Approximate values: calculated results with some random noise added.

For Cu with Ag in solid solution (450 K), the E_seg,min expected from approximate DFT-r2SCAN is -0.42 eV.
Note that the approximate DFT-r2SCAN E_seg,min for Hg in Ru at 600 K is -1.39 eV.
Approximate DFT-r2SCAN puts the E_seg,min for Re in Mo at 600 K at -0.61 eV.
The approximate DFT-r2SCAN prediction for the E_seg,min of Ru with Br in solid solution (500 K) is about -1.95 eV.
Estimated E_seg,min for Mo with Ga in solid solution (700 K) (approximate DFT-r2SCAN): -0.5 eV.
We consider Hf in Cu at 600 K, for which the approximate DFT-r2SCAN E_seg,min is -1.15 eV.
Turning to Ta with Nb in solid solution (900 K), the approximate DFT-r2SCAN E_seg,min amounts to about -0.11 eV.
The predicted E_seg,min for Ni with W in solid solution (700 K), using approximate DFT-r2SCAN, is about -0.4 eV.
For Tc solute in hcp Co at 400 K, the E_seg,min at the approximate DFT-r2SCAN level of theory is -0.05 eV.
Modelling Ti with Rh in solid solution (800 K) with approximate DFT-r2SCAN, one finds that the E_seg,min is -0.60 eV.
Approximate DFT-r2SCAN | Cu with Li in solid solution (800 K) | E_seg,min | about -0.26 eV
At the approximate DFT-r2SCAN level, the E_seg,min for Cu with Bi in solid solution (600 K) is -1.59 eV.
